Machine-learning estimates, not calculations

Q: What does ML-estimated HSE06 give for the La_Hf-Co_i pair in monoclinic HfO2 (P21/c)?
A: The binding energy with pair and constituents neutral is 3.87 eV.

Task: estimate the surrogate HSE06 result for N occupying one O site directly beside the Cu_i defect in beta-Ga2O3 (C2/m).
Answer: fixed-charge binding energy (q = +2) 0.29 eV